Ac2TmO4Cl in P4/mmm, #123 was studied in ML-DFT (r2SCAN), where its conduction-band effective mass equals 0.49 m₀.

Within ML-r2SCAN+rVV10, Fr<sub>3</sub>SrCd<sub>2</sub>Cl<sub>9</sub> in Aem2, no. 39 is found to have a conduction-band effective mass of 0.43 m₀.

Within ML-r2SCAN+rVV10, K6Na2AgBr3F6 in P-1 is found to have a conduction-band effective mass of 0.57 m₀.

Within ML-DFT (r2SCAN), monoclinic Gd<sub>2</sub>Mo<sub>3</sub>O<sub>12</sub> is found to have a conduction-band effective mass of 3.8 m₀.

Within ML-r2SCAN+U, CsGdNiO<sub>3</sub> in Pmc2<sub>1</sub>, no. 26 is found to have a conduction-band effective mass of 6.4 m₀.

Within ML-r2SCAN+rVV10, Rb<sub>3</sub>Nd<sub>3</sub>HfS<sub>8</sub> in R-3m, no. 166 is found to have a conduction-band effective mass of 0.62 m₀.

Within ML-r2SCAN+rVV10, C7H5CuN4S in P21/c is found to have a conduction-band effective mass of 4.9 m₀.

Within ML-r2SCAN+rVV10, Sr<sub>3</sub>Te<sub>2</sub>S in P-3m1, no. 164 is found to have a conduction-band effective mass of 0.39 m₀.

Within ML-r2SCAN+rVV10, Cs<sub>4</sub>Sn<sub>5</sub>Se<sub>12</sub> in P-1, no. 2 is found to have a conduction-band effective mass of 0.60 m₀.

Within ML-r2SCAN+rVV10, Cu<sub>2</sub>Se<sub>9</sub> in C2/c, no. 15 is found to have a conduction-band effective mass of 0.69 m₀.

Within ML-r2SCAN+rVV10, Li<sub>20</sub>Cu<sub>5</sub>Sb<sub>4</sub>P<sub>6</sub>S<sub>40</sub> in P-1, no. 2 is found to have a conduction-band effective mass of 8.6 m₀.

Within ML-r2SCAN+rVV10, Ag2GeSiS4 in F-43m is found to have a conduction-band effective mass of 0.61 m₀.

Within ML-DFT (r2SCAN), BaMgAl4O8 in P-31m is found to have a conduction-band effective mass of 0.41 m₀.

Within ML-DFT (r2SCAN), K<sub>2</sub>NaRh<sub>3</sub>F<sub>12</sub> in R-3m, no. 166 is found to have a conduction-band effective mass of 5.9 m₀.

Within ML-r2SCAN+rVV10, ordered Na<sub>0.75</sub>Rb<sub>0.25</sub>Br in P222, no. 16 is found to have a conduction-band effective mass of 0.37 m₀.

Within ML-r2SCAN+U, CrGeAsO<sub>6</sub> in P-31c, no. 163 is found to have a conduction-band effective mass of 1.53 m₀.